Machine-learning estimates, not calculations

When orthorhombic PtSi(011)/oP₁₀-CrB₄(100) is calculated with ML-predicted r2SCAN+rVV10, the work of separation is 4 J m-2.
When a Ce(001)/Ca-terminated CaSnO₃(010) (orthorhombic perovskite structure) stack is calculated with ML-predicted r2SCAN+rVV10 (remark: this method failed a lab check: a work of adhesion's change between two substrates), the work of separation is 1.6 J m-2.
When fcc Pd(100)/orthorhombic Na₂S₅(011) is calculated with ML-predicted r2SCAN+rVV10 (remark: this method failed a lab check: work of separation), the work of separation is 1.6 J m-2.
We ran ML-predicted r2SCAN+rVV10 on B2 HoRh(100)/tetragonal SrGa₄(112) and found that its work of separation is 3 J m-2.
When R-3m YOF(0001) on P41212 TeO2(110) is calculated with ML-predicted r2SCAN+rVV10, the work of separation is 0.5 J m-2.
When cubic BaMoO₃(100)/chalcopyrite-type CuPN₂(101) is calculated with ML-predicted r2SCAN+rVV10 (remark: this method failed a lab check: work of separation), the work of separation is 2 J m-2.
When Fm-3m Co2MnSn(110) on Cmcm BaZnOS(110) is calculated with ML-predicted r2SCAN+rVV10 (remark: this method failed a lab check: work of separation), the work of separation is 1.6 J m-2.
We ran ML-predicted r2SCAN+rVV10 on P63/mmc Ru(0001) on Fm-3m NaBr(100) (remark: this method failed a lab check: work of separation) and found that its work of separation is 0.5 J m-2.
When orthorhombic perovskite NaMgF₃(001)/TiO₂(100) [P4₂/mnm] is calculated with ML-predicted r2SCAN+rVV10, the work of separation is 1.4 J m-2.
When P63/mmc Ti(0001) on Pnma NaMgF3(001) is calculated with ML-predicted r2SCAN+rVV10 (remark: this method failed a lab check: work of separation), the work of separation is 1.1 J m-2.
We ran ML-predicted r2SCAN+rVV10 on cubic ZrRu(100)/rhombohedral BaGeF₆(101̄0) (remark: this method failed a lab check: work of separation) and found that its work of separation is 2.8 J m-2.
We ran ML-predicted r2SCAN+rVV10 on antifluorite Ir₂P(100)/fcc Cu(111) and found that its work of separation is 4.1 J m-2.
When a Co(0001)/HfN(001) (rock salt structure) stack is calculated with ML-predicted r2SCAN+rVV10 (remark: this method has passed no lab check, and failed one on pairs that react), the work of separation is 3.3 J m-2.
We ran ML-predicted r2SCAN+rVV10 on rock-salt KI(100)/tetragonal AgTcO₄(101) and found that its work of separation is 0.5 J m-2.
When tetragonal Nb₃B₂(111)/orthorhombic Cr₃C₂(001) is calculated with ML-predicted r2SCAN+rVV10, the work of separation is 5 J m-2.
When monoclinic Nb₆C₅(111̄)/hexagonal Ru(101̄1) is calculated with ML-predicted r2SCAN+rVV10, the work of separation is 4.4 J m-2.